Neural-network predictions for materials that may not exist (not first-principles results).

BaCd$_{3}$Cu$_{6}$S$_{28}$Sn$_{10}$Tl$_{2}$ (Pmm2) / ML-r2SCAN+rVV10 / modulus of rigidity 25.3 GPa
AsBaRb (P6$_{3}$/mmc) / ML-HSE06 / predicted band gap 1.03 eV